# Output of a DFT surrogate for real and hypothetical materials (not calculations)

Calculations on the Cl_O defect in AsO5Sb (P212121) (in the growth environment that most promotes this defect) with ML-r2SCAN with HSE06 band edges (remark: further charges may be stable) yield a defect formation enthalpy with the Fermi energy at midgap of 1.03 eV.
Calculations on interstitial Ga in TaON (C2/m) with an ML model of the study of a defect (r2SCAN, against HSE06's band edges) (remark: further charges may be stable) yield a ΔE_f of the defect at midgap under optimal growth conditions for its formation of -0.41 eV.
With an ML model of the study of a defect (r2SCAN, against HSE06's band edges), we obtain for the H_i defect in yttrium trifluoride (YF3) (Pnma) (remark: further charges may be stable) a ΔE_f of the defect at midgap under optimal growth conditions for its formation of 1.82 eV.
With an ML model of the study of a defect (r2SCAN, against HSE06's band edges), we obtain for the P_Se defect in MnSe4Zn3 (P1) (remark: further charges may be stable) a ΔE_f of the defect at midgap under optimal growth conditions for its formation of 0.59 eV.
Calculations on the F_O defect in yttrium oxide sulfide (Y2O2S) (P-3m1) (in the growth environment that most promotes this defect) with ML-r2SCAN with HSE06 band edges (remark: further charges may be stable) yield a defect formation enthalpy with the Fermi energy at midgap of -1.09 eV.
With ML-r2SCAN with HSE06 band edges, we obtain for the S_O defect in Ca6O8Sn (Fm-3m) (in the growth environment that most promotes this defect) (remark: further charges may be stable) a defect formation enthalpy with the Fermi energy at midgap of 1.90 eV.
Calculations on Zn on Al's site in AlN (P63mc) with an ML model of the study of a defect (r2SCAN, against HSE06's band edges, with one trapped carrier's self-interaction removed) (remark: further charges may be stable) yield a ΔE_f of the defect at midgap under optimal growth conditions for its formation of 1.13 eV.
Calculations on the Se_i defect in CdSe2Zn (Pna21) (in the growth environment that most promotes this defect) with ML-r2SCAN with HSE06 band edges (remark: further charges may be stable) yield a defect formation enthalpy with the Fermi energy at midgap of 1.69 eV.